compound	space group	system	functional	remark	result
TaRh3 on top of Si (110), with segregated Pt	-	-	ML-r2SCAN with HSE06 band edges	this method failed a lab check	Φ_Bn 0.72 eV
Mo2 O8 P2 Pt1	P-1	-	ML-HSE06	-	estimated band gap 2.14 eV
KZr2O2N	P63/mmc	(10-11) surface	ML-r2SCAN	-	work function 2.53 eV
Am1 Br3 Fr4 I6 K1 Na1	Fm-3m	-	ML-r2SCAN+rVV10	-	m_h* 3.9 mₑ
Cd0.4375Hg0.5625Se/Mg0.125Hg0.875Te, coherently strained to (001)-oriented InAs	-	-	ML-HSE06 + spin-orbit coupling	this method failed a lab check	conduction band lineup (Hg0.875Mg0.125Te measured from Hg0.5625Cd0.4375Se) 0.43 eV
As1 Ru1 Ta1	F-43m	Ru_i center	ML-r2SCAN with HSE06 band edges	further charges may be stable	(0/+1) donor level above the valence band 0.97 eV
Au3 Se5	P1	-	ML-r2SCAN+rVV10	-	shear modulus G 11.8 GPa
Sc10Ga3Te3	P-62m	(10-11) surface	ML-r2SCAN	-	surface energy σ 1.11 J/m²